Estimates, from a fitted model

For each compound: ML-estimated average atomic volume [Å³]; ML-estimated enthalpy of formation [eV atom⁻¹]; ML-estimated indentation hardness [HV]; ML-estimated heat conductivity [W/(m K)]; ML-estimated Young's modulus [GPa]
Sr2Ta1.98Nb0.02Se3O2 19.84 -2.10 492 1.84 110
SbS 25.5 -0.27 102 1.44 37
HfSrV2O8 14.74 -2.97 571 3.10 90
In2Zn2Se5 25.5 -0.69 198 2.01 50
HgH3C5Br2NF2 15.33 -0.34 136 1.12 12
orthorhombic RbH6C6IO4 (Cmcm, No. 63) 13.01 -0.58 135 1.40 17
triclinic Na2Mg(SeS4)2·2H2O (P-1, No. 2) 18.71 -0.62 145 0.98 25
CsTmSe2 31.3 -1.97 166 1.69 59
P2C3H2Cl4O (P21/c) 18.80 -0.36 141 1.75 12
RbSmPd0.06Pt0.94O3 16.29 -2.19 604 2.52 110
Na4Ni7As6O24 11.66 -1.59 463 4.14 110
tetragonal CeH3PSO7 (P4_1, No. 76) 11.35 -2.11 433 2.02 72
CsYbV2O7 16.79 -2.86 534 1.95 74
AgZr2CoF11 14.91 -3.26 371 1.17 52
La12PbCl10O24 17.61 -2.90 361 2.08 90
Sr2Zn2IrO6 12.63 -2.08 783 2.10 120